Approximate values from a learned model for possibly hypothetical materials (not calculations).

Crystal & Method & Remark & Conduction offset (film less substrate) [eV] \\
\hline
Ia-3 AgSbF6(100) on Fm-3m CaS(100), fit 2 & ML-r2SCAN+rVV10 with HSE06 band edges & - & -2.38 \\
As2Te3(100) (C2/m) deposited on Te(10-10) (P3121) & ML-r2SCAN+rVV10 with HSE06 band edges & - & 0.00 \\
K2S3(100) (Cmc21) deposited on SiO2(01-11) (P3221) & ML-r2SCAN+rVV10 with HSE06 band edges & - & -1.56 \\
CdSiAs2(101) (I-42d) deposited on Bi2Te3(0001) (R-3m) & ML-r2SCAN+rVV10 with HSE06 band edges & - & 1.63 \\
F-43m GaP(100) on Cmm2 V2MoO8(010) & ML-r2SCAN+rVV10 with HSE06 band edges & - & 1.45 \\
BaZrO3(110) (Pm-3m) deposited on YTaO4(001) (P2/c) & ML-r2SCAN+rVV10 with HSE06 band edges & - & -0.56 \\
MgAl2C2(0001) (P-3m1) deposited on Ar(111) (Fm-3m) & ML-r2SCAN+rVV10 with HSE06 band edges & - & -0.96 \\
RuTe2(100) (Pa-3) deposited on HfO2(010) (Pbca) & ML-r2SCAN+rVV10 with HSE06 band edges & - & -2.57 \\
I-42d AgInTe2(001) on R-3c Ga2O3(01-12) & ML-r2SCAN+rVV10 with HSE06 band edges & - & -0.67 \\
BaO(100) (Fm-3m) deposited on RbO(011) (Immm), lattice match 2 & ML-r2SCAN+rVV10 with HSE06 band edges & - & -1.24 \\
As2Te3(100) (C2/m) deposited on AlP(110) (F-43m) & ML-r2SCAN+rVV10 with HSE06 band edges & - & -0.77 \\
Si3N4(10-10) (P31c) deposited on Te2O5(100) (P21), lattice match 3 & ML-r2SCAN+rVV10 with HSE06 band edges & - & 3.95 \\
BaCu2S2(100) (Pnma) deposited on SnSe(010) (Cmcm) & ML-r2SCAN+rVV10 with HSE06 band edges & - & 1.33 \\
RbLaS2(0001) (R-3m) deposited on TiS2(0001) (P-3m1) & ML-r2SCAN+rVV10 with HSE06 band edges & - & 2.75 \\
Ca3WO6(10-1) (P21/c) deposited on ZnTe(110) (F-43m) & ML-r2SCAN+rVV10 with HSE06 band edges & - & -0.36 \\
Cu2MgSiS4(010) (Pmn21) deposited on MgF2(100) (P42/mnm) & ML-r2SCAN+rVV10 with HSE06 band edges & - & -0.93 \\
WS2(0001) (P63/mmc) deposited on GaN(110) (F-43m) & ML-r2SCAN+rVV10 with HSE06 band edges & - & -0.58 \\
BaSiN2(010) (Cmce) deposited on PbZrO3(001) (Pbam) & ML-r2SCAN+rVV10 with HSE06 band edges & - & 1.98 \\
I41/a BaWO4(101) on P63/mmc BN(0001) & ML-r2SCAN+rVV10 with HSE06 band edges & - & 0.70 \\
NdNbO4(22-1) (C2/c) deposited on Cu3NbS4(110) (P-43m) & ML-r2SCAN+rVV10 with HSE06 band edges & 4f levels left out & 0.25 \\
F-43m ZnS(110) on Fm-3m TmN(100) & ML-r2SCAN+rVV10 with HSE06 band edges & 4f levels left out & 1.34 \\
Zr2N2S(0001) (P63/mmc) deposited on Pb2ZrTiO6(110) (I4mm) [perovskite (100)] & ML-r2SCAN+rVV10 with HSE06 band edges & - & -0.99 \\
MgCN2(11-20) (R-3m) deposited on BaSnO3(110) (Pm-3m) & ML-r2SCAN+rVV10 with HSE06 band edges & - & 3.88 \\
AlGaN2(100) (Pmc21) [wurtzite (11-20)] deposited on SnTe(111) (Fm-3m) & ML-r2SCAN+rVV10 with HSE06 band edges & - & 1.56 \\